These calculated values have been blurred a little, so none is exact.

Within the approximate r²SCAN+rVV10 with HSE06 band edges approximation, the valence band offset Ev(PtSe2) − Ev(Mo0.75W0.25S2) for the 2D heterostructure Mo0.75W0.25S2/PtSe2 (remark: this method failed a lab check: barrier for holes) takes the value about 0.35 eV.
The approximate r²SCAN+rVV10 with HSE06 band edges functional places the valence band offset Ev(HgI2) − Ev(WTeS) for the 2D heterostructure WTeS/HgI2 (remark: this method failed a lab check: barrier for holes) at about -0.70 eV.
For the 2D heterostructure CaI2/WSi2N4 (remark: this method failed a lab check: barrier for holes), the valence band offset Ev(WSi2N4) − Ev(CaI2) at the approximate r²SCAN+rVV10 with HSE06 band edges level of theory is 1.5 eV.
For WSi2N4 on Mo0.75W0.25Te2 (remark: this method failed a lab check: barrier for holes), the approximate r²SCAN+rVV10 with HSE06 band edges valence band offset Ev(Mo0.75W0.25Te2) − Ev(WSi2N4) is 0.72 eV.
This section concerns the 2D heterostructure In2Se3-tet/PbI2 (remark: this method failed a lab check: barrier for holes), whose valence band offset Ev(PbI2) − Ev(In2Se3-tet) in approximate r²SCAN+rVV10 with HSE06 band edges is about -0.7 eV.
The approximate r²SCAN+rVV10 with HSE06 band edges prediction for the valence band offset Ev(PbI2) − Ev(SnSe2) of the 2D heterostructure SnSe2/PbI2 (remark: this method failed a lab check: barrier for holes) is -0.38 eV.
In the case of the 2D heterostructure WTeS/PdSe2 (remark: this method failed a lab check: barrier for holes), the valence band offset Ev(PdSe2) − Ev(WTeS) from approximate r²SCAN+rVV10 with HSE06 band edges is -0.13 eV.
The short answer is that the approximate r²SCAN+rVV10 with HSE06 band edges valence band offset Ev(MoSSe) − Ev(MoTeS) for the 2D heterostructure MoTeS/MoSSe (remark: this method failed a lab check: barrier for holes) is 0.74 eV.
Here the valence band offset Ev(SiH) − Ev(BiOCl) for the 2D heterostructure BiOCl/SiH (remark: this method failed a lab check: barrier for holes) is given by approximate r²SCAN+rVV10 with HSE06 band edges as 2.3 eV.
Result for the 2D heterostructure Mo0.5W0.5Se2/WSSe (remark: this method failed a lab check: barrier for holes), approximate r²SCAN+rVV10 with HSE06 band edges level, valence band offset Ev(WSSe) − Ev(Mo0.5W0.5Se2): about -0.49 eV.
For PtTeS on CdPSe3 (remark: this method failed a lab check: barrier for holes), the valence band offset Ev(CdPSe3) − Ev(PtTeS) expected from approximate r²SCAN+rVV10 with HSE06 band edges is 0.38 eV.
For BN on MoSi2N4 (remark: this method failed a lab check: barrier for holes), approximate r²SCAN+rVV10 with HSE06 band edges gives the valence band offset Ev(MoSi2N4) − Ev(BN) as 0.43 eV.
The approximate r²SCAN+rVV10 with HSE06 band edges number for the valence band offset Ev(GaS) − Ev(MgAl2Se4) of the 2D heterostructure MgAl2Se4/GaS (remark: this method failed a lab check: barrier for holes) is about -1.3 eV.
If approximate r²SCAN+rVV10 with HSE06 band edges is used for the 2D heterostructure SnSe2/MgAl2S4 (remark: this method failed a lab check: barrier for holes), the resulting valence band offset Ev(MgAl2S4) − Ev(SnSe2) is about 0.59 eV.
For WSSe on PtSSe (remark: this method failed a lab check: barrier for holes), the valence band offset Ev(PtSSe) − Ev(WSSe) at the approximate r²SCAN+rVV10 with HSE06 band edges level of theory is -0.85 eV.
Approximate r²SCAN+rVV10 with HSE06 band edges valence band offset Ev(Mo0.5W0.5Se2) − Ev(BN) for the 2D heterostructure BN/Mo0.5W0.5Se2 (remark: this method failed a lab check: barrier for holes): about 1.70 eV.
Based on approximate r²SCAN+rVV10 with HSE06 band edges, the valence band offset Ev(MoSe2) − Ev(TiNBr) for the 2D heterostructure TiNBr/MoSe2 (remark: unreliable, as it has next to no gap; this method failed a lab check: barrier for holes) is estimated at about 0.97 eV.
Going by approximate r²SCAN+rVV10 with HSE06 band edges, the valence band offset Ev(WS2) − Ev(YOBr) for the 2D heterostructure YOBr/WS2 (remark: this method failed a lab check: barrier for holes) should be 1.94 eV.
